Output of a DFT surrogate (not calculations).

amorphous Al41Hf35Si18Bi6 oxide / ML-r²SCAN (remark: a learned potential made the glass) / static dielectric constant 11.7
Ti0.71Zr0.29O1.66N0.226 glass / ML-r²SCAN (remark: a learned potential made the glass) / static dielectric constant 30.5